# ML estimates (not first-principles results)

VN2O7 (P1) / ML-r2SCAN / lattice contribution to the permittivity ε_latt: 3.61
Ca2Pt7O16 (R-3) / ML-r2SCAN / lattice contribution to the permittivity ε_latt: 3.60
monoclinic Hf₂ScO₅ (C2/m) / ML-r2SCAN / lattice contribution to the permittivity ε_latt: 16.7
monoclinic La₃ONSe₂ (C2/c) / ML-r2SCAN / lattice contribution to the permittivity ε_latt: 14.1